Surrogate-model predictions

estimated HSE06 hybrid DFT gives W on Ga's site next to W on In's site in CuAu-I ordered InGaAs2 [P-4m2] (an ordered alloy) (remark: shallow levels aren't counted) a transition level above valence band (+2/+1) of 0.61 eV.
ML-estimated r2SCAN meta-GGA predicts that Sn migration by the interstitial mechanism in LiTaO3 [R3c] (rhombohedral, charge 0) has a migration barrier of 0.88 eV.
ML-predicted r2SCAN meta-GGA predicts that Fe migration by the vacancy mechanism in Al2O3 [C2/m] (θ-phase, on Al's site, paired with a vacancy of Al, charge -4) has a migration barrier of 2.42 eV.
ML-HSE06 hybrid DFT predicts that a Sc-for-Ga substitution complexed with Cl in an interstitial position (Sc_Ga–Clᵢ) in wurtzite GaN [P6₃mc, #186] has a binding energy (positive if they attract) (between neutral defects) of 0.56 eV.
ML-HSE06 hybrid DFT gives Zn on Be's site next to interstitial Li in wurtzite BeO [P63mc] a binding energy (positive if they attract) (between neutral defects) of 1.28 eV.
surrogate HSE06 hybrid DFT gives P on Al's site next to interstitial Co in zinc-blende AlAs [F-43m] (remark: shallow levels aren't counted) a transition level above valence band (+3/+1) of 0.5 eV.
ML-predicted HSE06 hybrid DFT gives interstitial O next to interstitial vanadium (V, which isn't a vacancy) in HfO2 [Pca21] a binding energy (positive if they attract) (O_i(-2) + vanadium_i(+3) → O_i–vanadium_i(+1)) of 1.75 eV.
estimated r2SCAN meta-GGA gives K migration by the interstitial mechanism in CaF2 [Fm-3m] (fluorite-type, charge +1) a migration barrier of 2 eV.
ML-estimated HSE06 hybrid DFT predicts that Ga on Zn's site next to Si on Zn's site in zinc-blende ZnSe [F-43m] has a binding energy (positive if they attract) (Ga_Zn(+1) + Si_Zn(0) → Ga_Zn–Si_Zn(+1)) of 0.39 eV.
ML-predicted HSE06 hybrid DFT gives Fe on Ga's site next to Sc on Ga's site in zinc-blende GaAs [F-43m] (remark: shallow levels aren't counted) a transition level above valence band (0/-1) of 0.5 eV.
surrogate HSE06 hybrid DFT predicts that an In-for-Si substitution complexed with H in an interstitial position (In_Si–Hᵢ) in beta-Si₃N₄ [P6₃/m, #176] has a binding energy (positive if they attract) (between neutral defects) of 4.52 eV.
surrogate HSE06 hybrid DFT predicts that a Sb-for-B substitution complexed with a native As interstitial (Sb_B–Asᵢ) in cubic BAs [F4̄3m, #216] (remark: shallow levels aren't counted) has a transition level above valence band (+1/0) of 1.47 eV.
ML-HSE06 hybrid DFT predicts that a vacancy of O next to interstitial Cu in bixbyite In2O3 [Ia-3] has a binding energy (positive if they attract) (v_O(+2) + Cu_i(+2) → v_O–Cu_i(+4)) of -1.16 eV.
estimated HSE06 hybrid DFT predicts that a Ba-for-Zr substitution complexed with an Y-for-Zr substitution (Ba_Zr–Y_Zr) in monoclinic ZrO₂ [P2₁/c, #14] has a binding energy (positive if they attract) (Ba_Zr(0) + Y_Zr(-1) → Ba_Zr–Y_Zr(-1)) of 0.31 eV.
estimated HSE06 hybrid DFT gives Ti migration by the interstitial mechanism in InP [F-43m] (zinc-blende, charge 0) a migration barrier of 1.21 eV.
ML-estimated HSE06 hybrid DFT gives S on a lattice site complexed with Mn in an interstitial position (S_C–Mnᵢ) in cubic C [Fd3̄m, #227] a binding energy (positive if they attract) (Fermi level at mid-gap) of 1.34 eV.
ML-predicted HSE06 hybrid DFT predicts that Cu in an interstitial position complexed with O in an interstitial position (Cuᵢ–Oᵢ) in beta-SiC has a binding energy (positive if they attract) (Fermi level at mid-gap) of 0.63 eV.
ML-predicted r2SCAN meta-GGA predicts that vacancy-assisted diffusion of substitutional S on N sites in wurtzite AlN (4+ charge state) has a migration barrier of 2.85 eV.
ML-estimated HSE06 hybrid DFT predicts that a vacancy of Sc next to interstitial Cr in cubic Sc2O3 [Ia-3] has a binding energy (positive if they attract) (v_Sc(-2) + Cr_i(+3) → v_Sc–Cr_i(+1)) of 4.31 eV.
surrogate HSE06 hybrid DFT predicts that a native B interstitial complexed with Li in an interstitial position (Bᵢ–Liᵢ) in hexagonal BN (remark: shallow levels aren't counted) has a transition level above valence band (0/-1) of 3.96 eV.
ML-HSE06 hybrid DFT predicts that an O-site vacancy complexed with C in an interstitial position (V_O–Cᵢ) in beta-Ga₂O₃ (remark: shallow levels aren't counted) has a transition level above valence band (+3/+2) of 1.73 eV.
ML-HSE06 hybrid DFT gives a Ti-for-Y substitution complexed with a Zn-for-Y substitution (Ti_Y–Zn_Y) in cubic Y₂O₃ (remark: shallow levels aren't counted) a transition level above valence band (-1/-2) of 5.17 eV.
ML-estimated HSE06 hybrid DFT gives B on a lattice site complexed with C in an interstitial position (B_Ge–Cᵢ) in diamond-cubic Ge [Fd3̄m, #227] (remark: shallow levels aren't counted) a transition level above valence band (0/-1) of 0.52 eV.
ML-estimated HSE06 hybrid DFT predicts that a Ca-for-Mo substitution complexed with a Sr-for-Mo substitution (Ca_Mo–Sr_Mo) in molybdenite (MoS₂) [P6₃/mmc, #194] has a binding energy (positive if they attract) (Ca_Mo(0) + Sr_Mo(0) → Ca_Mo–Sr_Mo(0)) of 1.74 eV.
estimated HSE06 hybrid DFT gives Ta migration by the vacancy mechanism in GaSb [F-43m] (zinc-blende, on Ga's site, paired with a vacancy of Ga, charge -2) a migration barrier of 1.98 eV.
ML-predicted HSE06 hybrid DFT gives interstitial S (Sᵢ) diffusion in rhombohedral YOF (neutral charge state) a migration barrier of 1.41 eV.
ML-estimated HSE06 hybrid DFT predicts that a Hf-for-Zn substitution complexed with a Na-for-Zn substitution (Hf_Zn–Na_Zn) in wurtzite ZnO [P6₃mc, #186] has a binding energy (positive if they attract) (Fermi level at the valence band's top) of 1.06 eV.
ML-predicted HSE06 hybrid DFT gives a Cd-for-W substitution complexed with H in an interstitial position (Cd_W–Hᵢ) in 2H-WSe₂ [P6₃/mmc, #194] a binding energy (positive if they attract) (Cd_W(-1) + H_i(+1) → Cd_W–H_i(0)) of 0.81 eV.
estimated HSE06 hybrid DFT predicts that F on O's site next to Li on Si's site in α-quartz SiO2 [P3221] has a binding energy (positive if they attract) (F_O(+1) + Li_Si(-2) → F_O–Li_Si(-1)) of 4.38 eV.
ML-r2SCAN meta-GGA predicts that Mo migration by the vacancy mechanism in TiSi2 [Fddd] (C54, on Si's site, paired with a vacancy of Si) has a migration barrier of 1.6 eV.
surrogate HSE06 hybrid DFT predicts that a C-for-La substitution complexed with a La-site vacancy (C_La–V_La) in hexagonal La₂O₃ [P3̄m1, #164] (remark: shallow levels aren't counted) has a transition level above valence band (-4/-6) of 4.46 eV.
ML-estimated r2SCAN meta-GGA predicts that interstitial Co (Coᵢ) diffusion in diamond-cubic Si (1- charge state) has a migration barrier of 0.46 eV.